Machine-learning estimates, not calculations

formula  space group  system  method  result
HfO2  Pca21  Se on O's site next to Ta on Hf's site  ML-HSE06  complex binding energy (Se_O (q = 0) + Ta_Hf (q = -2) -> (Se_O-Ta_Hf) (q = -2), isolated defects minus complex) 1.04 eV
4H-silicon carbide  -  complex of a C self-interstitial and an interstitial Co atom  estimated HSE06  complex binding energy (C_i (q = 0) + Co_i (q = 0) -> (C_i-Co_i) (q = 0), isolated defects minus complex) 2.3 eV
α-Al2O3  R-3c  Fe on Al's site next to N on O's site  estimated HSE06  complex binding energy (Fe_Al (q = +1) + N_O (q = +3) -> (Fe_Al-N_O) (q = +4), isolated defects minus complex) -0.02 eV